| formula | theory | spacing [Å] |
|---|---|---|
| Ru(0001)/Ti-ended Ti5Si3(0001) (Mn5Si3 type) stack | ML-r²SCAN+rVV10 | 1.5 |